Machine-learning estimates, not calculations

Task: estimate the ML-predicted r2SCAN+rVV10 result for Fe(110)/Ti-terminated TiB2(0001) (aluminium diboride type) (remark: this method has passed no lab check, and failed one on pairs that react).
Answer: ideal work of separation 5.2 J/m^2

Task: estimate the ML-predicted r2SCAN+rVV10 result for rhombohedral PdCoO2(0001) grown on cubic ScS(100).
Answer: ideal work of separation 4.5 J/m^2

Q: What does ML-predicted r2SCAN+rVV10 give for half-Heusler HoNiSb(110) grown on NaCl-type KI(110)?
A: The ideal work of separation is 0.52 J/m^2.

Q: What does ML-predicted r2SCAN+rVV10 give for Pmmn Cu3Ge(100) on R-3m TlSbTe2(0001) (remark: this method failed a lab check: work of separation)?
A: The ideal work of separation is 0.62 J/m^2.

Task: estimate the ML-predicted r2SCAN+rVV10 result for orthorhombic Nb3B4(001) grown on cubic GaSb(110) (remark: this method failed a lab check: work of separation).
Answer: ideal work of separation 2.79 J/m^2

Q: What does ML-predicted r2SCAN+rVV10 give for Cmc21 Bi2SiO5(100) on P63mc ZnO(10-10)?
A: The ideal work of separation is 1.29 J/m^2.

Task: estimate the ML-predicted r2SCAN+rVV10 result for α-Li3N(11-20) grown on wurtzite-stannite Cu2CdSiSe4(010).
Answer: ideal work of separation 1.4 J/m^2

Task: estimate the ML-predicted r2SCAN+rVV10 result for tetragonal Fe2B(211) grown on cubic ScS(100).
Answer: ideal work of separation 2.04 J/m^2

Task: estimate the ML-predicted r2SCAN+rVV10 result for hexagonal TaB2(10-11) grown on orthorhombic GeSe(100) (remark: this method failed a lab check: work of separation).
Answer: ideal work of separation 0.91 J/m^2

Task: estimate the ML-predicted r2SCAN+rVV10 result for monoclinic Ta6S(10-1) grown on cubic LaNi2(110).
Answer: ideal work of separation 3.56 J/m^2

Task: estimate the ML-predicted r2SCAN+rVV10 result for orthorhombic ScGe2(001) grown on hexagonal NiSb(10-10).
Answer: ideal work of separation 1.41 J/m^2

Task: estimate the ML-predicted r2SCAN+rVV10 result for marcasite-type NiSb2(110) grown on cubic MgAl2O4(100) (remark: this method failed a lab check: work of separation).
Answer: ideal work of separation 1.17 J/m^2

Task: estimate the ML-predicted r2SCAN+rVV10 result for I4/mmm NbGa3(101) on Fd-3m LaRh2(100).
Answer: ideal work of separation 3.32 J/m^2

Q: What does ML-predicted r2SCAN+rVV10 give for hexagonal TiSe(10-10) grown on cubic SrMg(100)?
A: The ideal work of separation is 1.33 J/m^2.

Q: What does ML-predicted r2SCAN+rVV10 give for R-3m RbNdSe2(0001) on P-3m1 ZrS2(0001)?
A: The ideal work of separation is 0.42 J/m^2.

Q: What does ML-predicted r2SCAN+rVV10 give for Pm-3n Cr3Si(110) on Fm-3m PtIn2(110)?
A: The ideal work of separation is 3.49 J/m^2.

Task: estimate the ML-predicted r2SCAN+rVV10 result for cubic LaPt2(111) grown on orthorhombic IrSi(010).
Answer: ideal work of separation 3.33 J/m^2

Q: What does ML-predicted r2SCAN+rVV10 give for tetragonal W2B(001) grown on hexagonal InGaO3(0001) (remark: this method failed a lab check: work of separation)?
A: The ideal work of separation is 3.15 J/m^2.

Q: What does ML-predicted r2SCAN+rVV10 give for CsCl-type HoMg(100) grown on hexagonal Co(0001)?
A: The ideal work of separation is 3.26 J/m^2.

Task: estimate the ML-predicted r2SCAN+rVV10 result for rhombohedral Pt3Te4(0001) grown on cubic BeS(111)A (remark: this method failed a lab check: work of separation).
Answer: ideal work of separation 0.38 J/m^2

Q: What does ML-predicted r2SCAN+rVV10 give for Fm-3m YSb(100) on I4/m Nb4N5(001)?
A: The ideal work of separation is 1.11 J/m^2.

Task: estimate the ML-predicted r2SCAN+rVV10 result for tetragonal Zr9S2(001) grown on cubic NaBr(100) (remark: this method failed a lab check: work of separation).
Answer: ideal work of separation 0.61 J/m^2

Q: What does ML-predicted r2SCAN+rVV10 give for orthorhombic CuSbS2(001) grown on rock-salt NiO(100)?
A: The ideal work of separation is 0.77 J/m^2.

Task: estimate the ML-predicted r2SCAN+rVV10 result for P-3m1 PtSe2(0001) on Fm-3m Ir2P(111).
Answer: ideal work of separation 1.85 J/m^2

Q: What does ML-predicted r2SCAN+rVV10 give for L12 VRh3(111) grown on tetragonal TiAl3(101)?
A: The ideal work of separation is 4.43 J/m^2.

Q: What does ML-predicted r2SCAN+rVV10 give for hexagonal Hf2S(0001) grown on orthorhombic PdSe2(001) (remark: this method failed a lab check: work of separation)?
A: The ideal work of separation is 3.37 J/m^2.

Task: estimate the ML-predicted r2SCAN+rVV10 result for Fd-3m Ge(110) on R-3m NaLuS2(10-14).
Answer: ideal work of separation 0.52 J/m^2

Task: estimate the ML-predicted r2SCAN+rVV10 result for B1 LaBi(100) grown on tetragonal Zr2Ni(211).
Answer: ideal work of separation 1.85 J/m^2

Task: estimate the ML-predicted r2SCAN+rVV10 result for CaF2-type NiSi2(111) grown on cubic LaSn3(111).
Answer: ideal work of separation 1.7 J/m^2

Q: What does ML-predicted r2SCAN+rVV10 give for Fm-3m TaN(100) on Fddd Sc2Te3(001) (remark: this method failed a lab check: work of separation)?
A: The ideal work of separation is 0.91 J/m^2.

Q: What does ML-predicted r2SCAN+rVV10 give for rhombohedral RbDyO2(0001) grown on rhombohedral CrGeTe3(0001)?
A: The ideal work of separation is 0.3 J/m^2.

Q: What does ML-predicted r2SCAN+rVV10 give for face-centered cubic Th(100) grown on hexagonal Zr(0001)?
A: The ideal work of separation is 2.65 J/m^2.